Neural-network predictions for materials that may not exist (not calculations)

Calculations on a MoSi$_2$(110) contact to single-layer WSi$_2$N$_4$ with ML-r²SCAN+rVV10 with HSE06 band edges (remark: this method failed a lab check) yield an electron barrier height of 0.83 eV.